Estimates, from a fitted model

# ML-estimated bandgap [electron volts]; ML-estimated total thermal conductivity [W/m·K]
CsInSn2S5.1Te0.9 | 2.25 0.71
Al4S15Pb9 (R3m) | 1.75 0.8
In0.9Ga0.1CuSe2 | 1.06 3.8
Dy2Zr2O7 | 4.77 1.9
IrBr4 | 1.10 1.4
Y0.99Ce0.01VO4 | 3.77 10
In0.92Ga1.08CuS3.5 | 1.96 2.3
Ar0.96Hg0.04 | 11.52 2.8